The (10-10) facet of hexagonal Hf2PtBe3 (space group P63/mmc) was studied in ML-RPBE, where its adsorption energy of O by RPBE equals -3.1 eV.